About these data: all values are estimated by a machine-learned model of the named method and are neither calculated nor measured. Some random noise has been added.

Using ML-predicted hybrid DFT (HSE06), we find that the E_b (neutral pair from neutral constituents, energy cost of separating the pair) for O at the Ge position adjacent to Mg at the Si position in zinc-blende Si₀.₅Ge₀.₅ (F4̄3m, an ordered alloy) is 2.5 eV.
Modelling an interstitial Al atom bound to a complex of one vacancy and two Se on adjoining lattice sites in diamond cubic silicon (Fd$\bar{3}$m) (remark: all defects neutral) with ML-predicted hybrid DFT (HSE06), one finds that the stepwise interstitial binding energy is 3.70 eV.
For an added Ti atom on top of the layer and one Se atom in place of a host Mo atom side by side in ML MoTe2, the ML-predicted hybrid DFT (HSE06) pair binding strength (energy by which the neutral pair lies below its separate neutral constituents) is 3.1 eV.
Result for the complex formed by a tellurium dopant on an oxygen site and niobium at an interstitial site in zircon-type ZrSiO4, ML-predicted hybrid DFT (HSE06) level, E_bind (energy cost of separating the pair) for neutral defects: 0.70 eV.
Evaluating the relaxed work of separation (cost per unit area of detaching the film, with the impurity on the more favourable face) for Ag(001) on In2O3(0001) (corundum structure) with H at a dose of 1.3e15 cm^-2 where the two meet (remark: not checked against measurements) with ML-predicted DFT (r2SCAN) gives about 0.4 J/m2.
The ML-predicted DFT (r2SCAN) functional places the relaxed adhesion energy (work per area to split the interface, minimized over which surface keeps the impurity) for an interface holding P impurities at 1.1e15 cm⁻² between Ag(111) and N-terminated Ta2N(-12-11) (ε-Fe2N structure) (remark: not checked against measurements) at 1.0 J/m2.
Estimated segregation energy (energy change on moving the dopant from inside the semiconductor to its most stable interface site) for one Te atom in place of a host Si atom placed at the Cr-on-Si(111) interface (remark: an idealized interface) (ML-predicted DFT (r2SCAN)): -1.49 eV.
With exchange and correlation described by ML-predicted DFT (r2SCAN), the film-substrate work of separation (including relaxation, with the impurity remaining on the surface where it is more stable) for NiAl(110) in contact with ReB2(10-10) (rhenium diboride structure) across an interface containing N at 3.5 atoms per nm² (remark: not checked against measurements) is 3.1 J/m2.
Method: ML-predicted DFT (r2SCAN); property: interfacial work of separation; structure: a film of Re(0001) on Mo2C(111) (ζ-Fe2N structure) with a sheet density of 1.1e15 S atoms per cm² at the interface (remark: not checked against measurements); value: 1.8 J/m2.
The ML-predicted DFT (r2SCAN) prediction for the relaxed separation work of the Rh(111)/LiNbO3(11-20) (lithium niobate structure) junction incorporating B at a dose of 4.1e14 cm^-2 (remark: not checked against measurements) is 1.2 J/m2.
For TiAl(101) deposited over 1.3e15 N atoms per square centimetre on CaZrO3(001) (orthorhombic perovskite structure) (remark: this method failed a lab check: a work of adhesion's change between two substrates), we find the ML-predicted r²SCAN+rVV10 relaxed work of separation to be about 1.7 J/m2.
For the neutral-interstitial binding energy of the complex formed when an interstitial Cu atom joins a single InV defect in Si, ML-predicted hybrid DFT (HSE06) yields 3.4 eV.
For a vacancy decorated with three Ge and one In on adjacent substitutional sites in Si-I, the total neutral-cluster binding energy expected from ML-predicted hybrid DFT (HSE06) is 3.6 eV.
